| formula | symmetry | system | functional | result |
|---|---|---|---|---|
| (111)-oriented HfZr3BC3 surface | Pm-3m, No. 221 | - | ML-RPBE | adsorption energy of H by RPBE -1.12 eV |
| zirconium sesquioxide | R32, No. 155 | neutral O vacancy, O-rich limit | ML-r2SCAN meta-GGA | formation energy 6.28 eV |